Estimates from a network trained on simulations for materials that may not exist (not simulated directly).

ML-r2SCAN+rVV10 run on P6_222 NbSi2 (0001)/R-3c Cr2O3 (0001) interface (remark: this method failed a lab check) finished: ideal work of separation = 2.13 J m⁻²
ML-r2SCAN+rVV10 run on Fm-3m MgO (100)/Pm-3m RuAl (110) interface (remark: this method failed a lab check) finished: ideal work of separation = 1.07 J m⁻²